Machine-learning estimates, not calculations

[ML-predicted r²SCAN+rVV10] TaC (100)/TmNiSb (110) interface (remark: this method failed a lab check: work of separation): interfacial work of separation = 1.94 J/m2
[ML-predicted r²SCAN+rVV10] P42/ncm AuBr(001) on Cmcm Sr3Sn2O7(100): interfacial work of separation = 0.35 J/m2
[ML-predicted r²SCAN+rVV10] PtSe₂ (0001)/TaNi₂ (112) interface: interfacial work of separation = 2.21 J/m2
[ML-predicted r²SCAN+rVV10] YAg (110)/HfW₂ (100) interface: interfacial work of separation = 3.4 J/m2
[ML-predicted r²SCAN+rVV10] Cr₂AlC (0001)/BaTiF₆ (112̄0) interface (remark: this method failed a lab check: work of separation): interfacial work of separation = 0.75 J/m2
[ML-predicted r²SCAN+rVV10] Sc₃InN (100)/SrY₂O₄ (001) interface (remark: this method failed a lab check: work of separation): interfacial work of separation = 1.63 J/m2
[ML-predicted r²SCAN+rVV10] C2/m TiO(001) on P63/mmc Pt2Si3(0001): interfacial work of separation = 2.39 J/m2
[ML-predicted r²SCAN+rVV10] Be (0001)/AlAs (110) interface (remark: this method failed a lab check: work of separation): interfacial work of separation = 1.35 J/m2
[ML-predicted r²SCAN+rVV10] Ta₂Te₃ (201̄)/HfMo₂ (111) interface: interfacial work of separation = 1.8 J/m2
[ML-predicted r²SCAN+rVV10] Pt₂B (101̄0)/BaZnO₂ (0001) interface (remark: this method failed a lab check: work of separation): interfacial work of separation = 1.85 J/m2
[ML-predicted r²SCAN+rVV10] Mo₃Ge (100)/Hf₂S (0001) interface: interfacial work of separation = 4.13 J/m2
[ML-predicted r²SCAN+rVV10] VN (100)/Ni (111) interface: interfacial work of separation = 2.81 J/m2
[ML-predicted r²SCAN+rVV10] P63/mmc Ru(10-11) on Fddd TiSi2(001): interfacial work of separation = 5.39 J/m2
[ML-predicted r²SCAN+rVV10] PrMg₂ (100)/Cs₂GeF₆ (110) interface (remark: this method failed a lab check: work of separation): interfacial work of separation = 1.05 J/m2
[ML-predicted r²SCAN+rVV10] Pa-3 PdSb2(111) on Fm-3m LaMg3(111): interfacial work of separation = 3 J/m2
[ML-predicted r²SCAN+rVV10] NiGe (101)/KLuS₂ (101̄4) interface (remark: this method failed a lab check: work of separation): interfacial work of separation = 1.01 J/m2